Estimates for ideal, clean interfaces

Pm-3n V3Sn(100) on Pm-3n Nb3Ge(100) | ML-estimated r²SCAN+rVV10 | work of separation (WoS): 4.69 J m-2
Nb<sub>6</sub>C<sub>5</sub> (110) (C2/m)/Ta<sub>2</sub>C (0001) (P-3m1) | ML-estimated r²SCAN+rVV10 | work of separation (WoS): 4.48 J m-2
ZrGe (110) (Pnma)/RbNdS<sub>2</sub> (10-11) (R-3m) | ML-estimated r²SCAN+rVV10 (remark: this method failed a lab check: work of separation) | work of separation (WoS): 0.74 J m-2
SrPd<sub>2</sub> (110) (Fd-3m)/SiO<sub>2</sub> (01-11) (P3<sub>2</sub>21) | ML-estimated r²SCAN+rVV10 (remark: this method failed a lab check: work of separation) | work of separation (WoS): 1.77 J m-2
CoSi<sub>2</sub> (111) (Fm-3m)/Tb (10-11) (P6<sub>3</sub>/mmc) | ML-estimated r²SCAN+rVV10 | work of separation (WoS): 3.63 J m-2
SrTl (111) (Pm-3m)/Na (110) (Im-3m) | ML-estimated r²SCAN+rVV10 | work of separation (WoS): 0.85 J m-2
SrGa<sub>4</sub> (101) (I4/mmm)/InP (110) (F-43m) | ML-estimated r²SCAN+rVV10 (remark: this method failed a lab check: work of separation) | work of separation (WoS): 1.16 J m-2
Sr<sub>3</sub>Sn<sub>2</sub>O<sub>7</sub> (100) (Cmcm)/C (100) (Fd-3m) | ML-estimated r²SCAN+rVV10 | work of separation (WoS): 1.66 J m-2
Tb (0001) (P6<sub>3</sub>/mmc)/Y<sub>6</sub>WO<sub>12</sub> (01-12) (R-3) | ML-estimated r²SCAN+rVV10 (remark: this method failed a lab check: work of separation) | work of separation (WoS): 2.26 J m-2
NbGe<sub>2</sub> (10-10) (P6<sub>2</sub>22)/ZnSnAs<sub>2</sub> (110) (I-42d) | ML-estimated r²SCAN+rVV10 (remark: this method failed a lab check: work of separation) | work of separation (WoS): 1.61 J m-2
Cu<sub>2</sub>ZnSiTe<sub>4</sub> (001) (I-42m)/Sr<sub>3</sub>As<sub>4</sub> (110) (Fdd2) | ML-estimated r²SCAN+rVV10 | work of separation (WoS): 0.78 J m-2
CuS (0001) (P6<sub>3</sub>/mmc)/YCu<sub>5</sub> (0001) (P6/mmm) | ML-estimated r²SCAN+rVV10 | work of separation (WoS): 2.5 J m-2
PbCl<sub>2</sub> (001) (Pnma)/Mg<sub>3</sub>Sb<sub>2</sub> (0001) (P-3m1) | ML-estimated r²SCAN+rVV10 | work of separation (WoS): 0.81 J m-2
RuAl (110) coating on BaSO<sub>4</sub> (100) | ML-estimated r²SCAN+rVV10 (remark: this method failed a lab check: a work of adhesion's change between two substrates) | interfacial cleavage energy: 0.59 J m-2
NdB<sub>6</sub> (111) (Pm-3m)/AlB<sub>2</sub> (0001) (P6/mmm) | ML-estimated r²SCAN+rVV10 | work of separation (WoS): 2.43 J m-2
ScAlN<sub>2</sub> (010) (Pmc2<sub>1</sub>) [wurtzite (10-10)]/BaAgSb (0001) (P6<sub>3</sub>/mmc) | ML-estimated r²SCAN+rVV10 | work of separation (WoS): 0.81 J m-2
ScPO<sub>4</sub> (110) (I4<sub>1</sub>/amd)/YPO<sub>4</sub> (110) (I4<sub>1</sub>/amd) | ML-estimated r²SCAN+rVV10 | work of separation (WoS): 1.17 J m-2
Ru (0001) coating on SnO<sub>2</sub> (101) | ML-estimated r²SCAN+rVV10 (remark: this method failed a lab check: a work of adhesion's change between two substrates) | interfacial cleavage energy: 2.51 J m-2
Cmcm CaAg(010) on Cmcm TiSi2(021) | ML-estimated r²SCAN+rVV10 | work of separation (WoS): 1.81 J m-2
R-3c AlF3(10-14) on P63/m Si3N4(10-10) | ML-estimated r²SCAN+rVV10 | work of separation (WoS): 0.95 J m-2
CuAl<sub>2</sub> (110) (I4/mcm)/SrCaGe (001) (Pnma) | ML-estimated r²SCAN+rVV10 (remark: this method failed a lab check: work of separation) | work of separation (WoS): 1.72 J m-2
Pm-3m Sc3InN(110) on P63/mmc NiSb(10-11) | ML-estimated r²SCAN+rVV10 | work of separation (WoS): 2.78 J m-2
RbDyS<sub>2</sub> (11-20) (R-3m)/GeSe (100) (Pnma) | ML-estimated r²SCAN+rVV10 | work of separation (WoS): 0.56 J m-2
YMg (110) (Pm-3m)/Y<sub>6</sub>WO<sub>12</sub> (10-11) (R-3) | ML-estimated r²SCAN+rVV10 (remark: this method failed a lab check: work of separation) | work of separation (WoS): 2.11 J m-2
LiTl (110) (Pm-3m)/Rh<sub>2</sub>P (111) (Fm-3m) | ML-estimated r²SCAN+rVV10 | work of separation (WoS): 2.05 J m-2
PdHg (110) (P4/mmm)/Nb<sub>3</sub>Si<sub>2</sub> (111) (P4/mbm) | ML-estimated r²SCAN+rVV10 | work of separation (WoS): 2.77 J m-2
NaYS<sub>2</sub> (10-14) (R-3m)/LiOH (001) (P4/nmm) | ML-estimated r²SCAN+rVV10 | work of separation (WoS): 0.52 J m-2
Y<sub>3</sub>Ge<sub>4</sub> (001) (Cmcm)/Lu (10-11) (P6<sub>3</sub>/mmc) | ML-estimated r²SCAN+rVV10 | work of separation (WoS): 2.55 J m-2
Fd-3m LiGa(100) on P213 RuSi(100) | ML-estimated r²SCAN+rVV10 (remark: this method failed a lab check: work of separation) | work of separation (WoS): 2.4 J m-2
YTaO<sub>4</sub> (001) (P2/c)/PtO<sub>2</sub> (010) (Pnnm) | ML-estimated r²SCAN+rVV10 | work of separation (WoS): 2.31 J m-2
CoSn<sub>2</sub> (100) (I4/mcm)/MoTe<sub>2</sub> (0001) (P6<sub>3</sub>/mmc) | ML-estimated r²SCAN+rVV10 (remark: this method failed a lab check: work of separation) | work of separation (WoS): 0.49 J m-2
Bi(0001) on ReO3(110) (rhenium trioxide structure) | ML-estimated r²SCAN+rVV10 (remark: this method has passed no lab check, and failed one on pairs that react) | interfacial cleavage energy: 0.4 J m-2